Approximate values: calculated results with some random noise added.

The approximate HSE06 + spin-orbit coupling value of the change in electron barrier height (ΔΦB,n) for the Si0.5Ge0.5/amorphous Ti0.50(Si,Ge)0.50 interface (sample 13) with Ga in place of Si at site 2 of layer 3 (neighboring atoms: 1 Ge and 3 Si) is 0.2 eV.
For a complex of a S-for-O substitution and Cu in an interstitial position in α-quartz SiO2 (P3221, #154), the metastable charge-state transition level (+/0) referenced to the VBM expected from approximate r2SCAN is 5.40 eV.
Estimated highest saddle-point energy for solute jumps for Pt migration by the vacancy mechanism in Ir (Fm-3m, fcc, on Ir's site, paired with a vacancy of Ir) (approximate r2SCAN): about 1.98 eV.
For crystalline TaVN2 on top of a-Al2O3 (remark: a learned potential made the glass), the work of separation W_sep without relaxation at the approximate r2SCAN level of theory is about 1.67 J m-2.
Approximate HSE06 | interstitial H next to interstitial O in cubic Y2O3 (Ia-3) | charge-state transition level (2+/+) referenced to the VBM | about 0.04 eV
The pairing energy for neutral defects (> 0 is attractive) that approximate HSE06 assigns to a complex of a C-for-O substitution and K in an interstitial position in alpha-quartz SiO2 is 4.45 eV.
The E_seg (from bulk Ge) for indium substituted for germanium or silicon at the interface of Ge grown on Si(001) (2D concentration of 0.84×10¹⁴ atoms per cm²), according to approximate r2SCAN, is 0.07 eV.
For reference, the approximate HSE06 pairing energy for neutral defects (> 0 is attractive) for a strontium divacancy in tetragonal SrTiO3 (I4/mcm, #140) (remark: sensitive to the host's soft mode; the perfect host can distort, which the reference lacks; the host may rearrange around v_Sr–v_Sr(0); the host may rearrange around v_Sr(0)) is 0.95 eV.
In approximate HSE06 + spin-orbit coupling, the segregation energy relative to the bulk associated with the phosphorus dopant replacing silicon at site 4 of atomic plane 3 (coordinated by 4 Si) at the interface between silicon and amorphous Ti0.50Si0.50, wide sample 5 is -0.63 eV.
For a complex of a Ge-for-Si substitution and Li in an interstitial position in α-quartz SiO2, the pairing energy for neutral defects (> 0 is attractive) expected from approximate HSE06 is 1.75 eV.
Approximate r2SCAN | an interstitial Br atom at the Si0.5Ge0.5-on-Si(111) interface (2D concentration of 1.95×10¹⁴ atoms per cm²) (remark: another sort of site lies lower; the alloy is an ordered stand-in) | interstitial energy in the Si0.5Ge0.5 interior with respect to the main interface site | -0.01 eV
When Fm-3m K2O (110)/F-43m BP (110) is treated with approximate r2SCAN+rVV10 with HSE06 band edges, the electron barrier from the substrate into the film is about -0.96 eV.
Approximate r2SCAN puts the solute-vacancy binding energy (positive when binding is favorable) for Au-vacancy-assisted migration of Au-site Ni in Au (Fm-3m, #225, fcc) (remark: 2 of the search's elastic bands or relaxations gave no result, which could hide a lower path) at 0.02 eV.
Q: What is the approximate HSE06 segregation energy from bulk Si0.75Ge0.25 for Li in an interfacial interstitial site of the Si-on-Si0.75Ge0.25(001) heterostructure (2D concentration of 1.66×10¹⁴ atoms per cm²) (remark: the alloy is an ordered stand-in)? A: -0.03 eV.
For a (11-24) grain boundary in ruthenium with sulfur occupying interstitial position 2, we find the approximate r2SCAN+rVV10 (VASP, on a learned potential's structure, coarse mesh) segregation energy normalised per defect to be about -1.85 eV.
We report the approximate r2SCAN+rVV10 with HSE06 band edges electron barrier from the bottom layer into the top layer for a WS2/GaS van der Waals heterostructure as -0.5 eV.
What does approximate HSE06 give for the pairing energy for neutral defects (> 0 is attractive) of a complex of a Sn-for-Hf substitution and F in an interstitial position in baddeleyite-type HfO2 (remark: Sn_Hf–F_i can rearrange into a lower defect; the host may rearrange around F_i(0); F_i can rearrange into a lower defect)? -0.17 eV.
